Q: What does ML-HSE06 give for SrCaZr2Ge4O14 (C2)?
A: The high-frequency dielectric constant ε∞ is 3.26.

Q: What does ML-r2SCAN+rVV10 with HSE06 band edges give for Ir(001) on top of andalusite-type Al2SiO5(001)?
A: The n-type barrier height is 4.08 eV.

Q: What does ML-r²SCAN give for K6TeO6 (R-3)?
A: The hole effective mass is 16.9 m_e.

Q: What does ML-r2SCAN with HSE06 band edges give for a S vacancy (V_S) in Li2Hg6B2Se6S5 (P-1) (under the most favorable growth conditions for the defect) (remark: further charges may be stable)?
A: The formation energy ΔEf with the Fermi level at the center of the bandgap is 0.76 eV.

Task: estimate the ML-r²SCAN result for Dy3NS3 (Pnma).
Answer: shear modulus μ 39.3 GPa

Q: What does ML-r2SCAN with HSE06 band edges give for Nb3Sn on Si(001), with segregated Ir (remark: this method failed a lab check)?
A: The n-type barrier height is 0.45 eV.

Q: What does ML-r2SCAN+rVV10 give for monoclinic ZrSe3(001) on top of tetragonal CuMnAs(001) (remark: this method failed a lab check)?
A: The W_sep is 1.58 J/m2.

Q: What does ML-r2SCAN+rVV10 give for FrRb5Mg5Br2Cl14 (I4mm)?
A: The estimated Eg is 4.78 eV.

Q: What does ML-r²SCAN give for strontium niobium ruthenium oxide (Sr4Nb24Ru6O39) (P4/mbm)?
A: The estimated Eg is 0.00 eV.

Q: What does ML-r2SCAN+rVV10 give for Cu(111) on top of C49-type HfSi2(101) (remark: this method failed a lab check)?
A: The W_sep is 2.98 J/m2.

Q: What does ML-r2SCAN+rVV10 give for yttrium iridium selenide (Y4IrSe2) (Cmcm)?
A: The estimated Eg is 0.00 eV.

Q: What does ML-r²SCAN give for paired Fe-on-Co and Co-on-Fe antisites in intermetallic Fe3Co8 (C2/m) (charge: 0)?
A: The energy required to interchange two atoms on nearby lattice sites is 0.07 eV.

Task: estimate the ML-r2SCAN+rVV10 result for Li2YNpTe3S (P2/m).
Answer: Tr(κL)/3 of the isotopically pure material at 300 K (BTE, r2SCAN functional) 2.36 W/(m·K)

Task: estimate the ML-r2SCAN+rVV10 on a learned potential's paths result for V_Ca migration in calcium cadmium selenide (Ca3CdSe4) (Pmm2) (ion charge: 2, path: the easiest).
Answer: E_mig 0.82 eV

Q: What does ML-r2SCAN+rVV10 give for a-Ta-S-Ag (35 at.% S and 21 at.% Ag, balance Ta) (remark: a learned potential made the glass)?
A: The modulus of elasticity in tension is 90 GPa.

Task: estimate the ML model of a learned potential result for amorphous silicon scandium titanium oxide (Si0.6Sc0.3Ti0.1O1.85).
Answer: density ρ 2.68 g/cm³

Task: estimate the ML-HSE06, on the structure from r2SCAN+U result for OsC4O4Cl2 (C2/c).
Answer: optical dielectric constant ε∞ calculated with HSE06 2.89

Task: estimate the ML-r2SCAN+rVV10 result for KBa2SrPOTe (Imm2).
Answer: hole effective mass 0.62 m_e

Task: estimate the ML-r²SCAN result for the (10-10) surface of Si2B3 (P63/mmc).
Answer: surface energy σ 1.67 J/m2

Task: estimate the ML model of a learned potential result for amorphous silicon tantalum lanthanum oxide (Si0.73Ta0.16La0.11O2.025).
Answer: density ρ 3.43 g/cm³

Q: What does ML-HSE06 give for SrFe2Te3SO12 (Pmc2_1)?
A: The high-frequency dielectric constant ε∞ is 4.00.

Q: What does ML-RPBE give for the (100) surface of Y14Lu3Sc8In7 (P-42m)?
A: The adsorption energy of atomic hydrogen at the GGA-RPBE level is -1.01 eV.

Task: estimate the ML-r²SCAN result for Sr-doped hcp-Co at 700 K.
Answer: grain boundary segregation free energy -1.85 eV

Q: What does ML-r2SCAN+rVV10 give for amorphous hafnium titanium niobium oxide (Hf0.74Ti0.14Nb0.12O2.06) (remark: a learned potential made the glass)?
A: The energy of formation from the elements is -3.57 eV/atom.